Estimates for ideal, clean interfaces

ML-r2SCAN+rVV10 run on ZrNi3(10-10)/HfC(100) interface finished: work of separation = 3.04 J/m²
ML-r2SCAN+rVV10 run on I4/mmm NbGa3(001) on Pnma Cd2GeAs4(001) (remark: this method failed a lab check: work of separation) finished: work of separation = 1.5 J/m²
ML-r2SCAN+rVV10 run on Pm-3m NdCd(100) on P63/mmc Ta3AlC2(0001) finished: work of separation = 3.18 J/m²
ML-r2SCAN+rVV10 run on IrO2(101)/Ca3V2O8(100) interface (remark: this method failed a lab check: work of separation) finished: work of separation = 1.07 J/m²
ML-r2SCAN+rVV10 run on Sr2Ru3O10(10-1)/AlP(100) interface (remark: this method failed a lab check: work of separation) finished: work of separation = 3.14 J/m²
ML-r2SCAN+rVV10 run on TmTl(100)/NiSi(001) interface finished: work of separation = 3.5 J/m²
ML-r2SCAN+rVV10 run on I4/mcm W5Si3(100) on Pm-3n Mo3Ga(100) finished: work of separation = 4.14 J/m²
ML-r2SCAN+rVV10 run on Ir(111) on B-ended ScB2(0001) (aluminium diboride structure) (remark: this method has passed no lab check, and failed one on pairs that react) finished: work of separation = 5.22 J/m²
ML-r2SCAN+rVV10 run on Ru(0001)/CuAlSe2(110) interface (remark: this method failed a lab check: work of separation) finished: work of separation = 1.92 J/m²
ML-r2SCAN+rVV10 run on TaNi3(010)/Ni3P(110) interface finished: work of separation = 4.34 J/m²
ML-r2SCAN+rVV10 run on In(101)/Ta3N5(110) interface (remark: this method failed a lab check: work of separation) finished: work of separation = 0.91 J/m²
ML-r2SCAN+rVV10 run on Ti5Si4(001)/Li2AgSb(110) interface (remark: this method failed a lab check: work of separation) finished: work of separation = 1.78 J/m²